hexagonal SnIn2Cu3 [P6/mmm, no. 191] by ML-DFT (r2SCAN) => formation energy per atom 0.04 eV atom⁻¹
Cr(110) deposited on CuAl2-type Ni2B(101) by ML-r2SCAN+rVV10 (remark: this method failed a lab check) => interfacial cleavage energy 4.54 J m-2